Estimates, from a fitted model

For each compound: ML-estimated thermal conductivity λ [W/(m K)]; ML-estimated hardness [GPa]
BiCuOCl2 = 0.79, 1.28
Au3CuI8Rb2 = 0.300, 0.79
Al2Mg3Ge3O12 = 4.30, 13.5
AlO (aluminum monoxide) = 22.5, 10.3
CuSc0.1Sn1.9S4 = 1.32, 2.40
I4/mmm Sr2.97Ca0.03TiFeO6.76 = 2.17, 7.6
Ba2RbS3 = 1.63, 1.32